Estimates from a network trained on simulations (not simulated directly)

When AuAgSe4 [No. 11] is calculated with ML-r²SCAN (remark: without LO-TO splitting), the top zone-centre optical mode is 247 cm^-1.